Learned estimates of DFT results for materials that may not exist (not simulated directly).

* a-Hf0.6Si0.4O1.22N0.52 on AlGaAs2: ML-r²SCAN with hybrid band edges (remark: a learned potential made the glass; this method failed a lab check) conduction-band offset (Hf0.6Si0.4O1.22N0.52 minus AlGaAs2) 1.22 eV